# Predictions of a model fitted to DFT for materials that may not exist (not simulated directly)

Task: estimate the ML-r2SCAN with HSE06's shift result for amorphous Ti0.58Lu0.25Hf0.13Si0.04O1.875 (remark: a learned potential made the glass; this method failed a lab check).
Answer: predicted Tauc bandgap E_g 4.23 eV

Task: estimate the ML-r²SCAN result for Bi2 Mn1 O6 Sr1 (11-1) (P2_1/c).
Answer: ionization energy 4.57 eV